Machine-learning estimates, not calculations

monoclinic hafnium oxide, Ba substituting for Hf next to Te substituting for O by estimated HSE06 => complex binding energy (> 0 is attractive) for (Ba(Hf)–Te(O))′′ formed from Ba(Hf)′′ + Te(O)^× 0.93 eV
zinc-blende boron nitride, Ge substituting for B next to Ge substituting for B by ML-HSE06 => complex binding energy (> 0 is attractive) for (Ge(B)–Ge(B))′′ formed from Ge(B)′ + Ge(B)′ 0.8 eV
c-silicon, substitutional As dopant next to a substitutional B dopant by ML-estimated HSE06 => complex binding energy (> 0 is attractive) for (As(Si)–B(Si))^× formed from As(Si)^• + B(Si)′ 0.37 eV
baddeleyite (zirconia), Cl interstitial defect next to a Co interstitial defect by estimated HSE06 (remark: shallow levels aren't counted) => (+4/+3) thermodynamic transition level below the conduction band edge 4.14 eV
cubic scandium oxide, B substituting for Sc next to Zr substituting for Sc by ML-predicted HSE06 => complex binding energy (> 0 is attractive) for (B(Sc)–Zr(Sc))′ formed from B(Sc)^× + Zr(Sc)′ 0.89 eV
4H-silicon carbide in P6_3mc, Al substituting for C next to a Cr interstitial defect by estimated HSE06 => complex binding energy (> 0 is attractive) for (Al(C)–Cr(i))^•• formed from Al(C)^× + Cr(i)^•• 1.36 eV
HZO in Pc, Be substituting for Hf next to a C interstitial defect, long-range-ordered alloy by ML-HSE06 (remark: shallow levels aren't counted) => (+4/+2) thermodynamic transition level above the valence band edge 0.61 eV
α-quartz germanium dioxide in P3_121, Be substituting for Ge next to Ti substituting for Ge by estimated HSE06 (remark: shallow levels aren't counted) => (−1/−2) thermodynamic transition level above the valence band edge 2.97 eV
β-gallium oxide in C2/m, Fe substituting for Ga next to Fe substituting for Ga by surrogate HSE06 => complex binding energy (> 0 is attractive) for (Fe(Ga)–Fe(Ga))^× formed from Fe(Ga)^× + Fe(Ga)^× 0.1 eV
alpha-alumina in R-3c, Be substituting for Al next to Zn substituting for Al by estimated HSE06 => complex binding energy (> 0 is attractive) for (Be(Al)–Zn(Al))^•• formed from Be(Al)^• + Zn(Al)^• 0.13 eV
α-tin monoxide, C substituting for O next to Mo substituting for Sn by ML-estimated HSE06 => complex binding energy (> 0 is attractive) for (C(O)–Mo(Sn))^• formed from C(O)^× + Mo(Sn)^• 0.55 eV
low quartz (silica), Ca substituting for Si next to F substituting for O by ML-estimated HSE06 => complex binding energy (> 0 is attractive) for EF at midgap 4.2 eV